# Neural-network predictions

With ML-r2SCAN, we obtain for BaZnGaGe2 (space group I-4m2) a lowest bulk plasmon energy of 12.5 eV.
Calculations on Ag9Ni3V8Zr4 (space group No. 47) with ML-r2SCAN yield a lowest bulk plasmon energy of 11.8 eV.
With ML-r2SCAN, we obtain for BaSrGePd (space group Amm2) a lowest bulk plasmon energy of 9.4 eV.
Calculations on Hg2SrBa2 (space group No. 65) with ML-r2SCAN yield a lowest bulk plasmon energy of 7.2 eV.
Calculations on Y3NiP3Pt2 (space group No. 194) with ML-r2SCAN yield a lowest bulk plasmon energy of 16.9 eV.
Calculations on Pt3Ni9Cu2Co6 (space group No. 156) with ML-r2SCAN yield a lowest bulk plasmon energy of 14.7 eV.
With ML-r2SCAN, we obtain for Ru3SrB2 (space group No. 191) a lowest bulk plasmon energy of 12.4 eV.
With ML-r2SCAN, we obtain for Pd13Rh4Sr3 (space group No. 223) a lowest bulk plasmon energy of 8.2 eV.